Machine-learning estimates (not first-principles results):

1. amorphous Sc56As44 oxynitride with 22% N: an ML model of a learned potential density 4.09 g/cm³
2. amorphous Y47Si26Al16Ta11 oxide: an ML model of a learned potential density 4.60 g/cm³
3. amorphous 55.8SiO₂·18.8La₂O₃·11Al₂O₃·14.3MgO: an ML model of a learned potential density 3.83 g/cm³
4. amorphous Al₃Ge₇As₈Te₈₂: an ML model of a learned potential density 5.52 g/cm³
5. amorphous Si76Y12Ti6La6 oxide: an ML model of a learned potential density 2.79 g/cm³
6. amorphous Si89Ta7Sr4 oxynitride with 23% N: an ML model of a learned potential density 2.96 g/cm³
7. amorphous 63.2SiO₂·17Ta₂O₅·19.9MgO: an ML model of a learned potential density 3.96 g/cm³
8. amorphous Sb21Se62Te17: an ML model of a learned potential density 5.11 g/cm³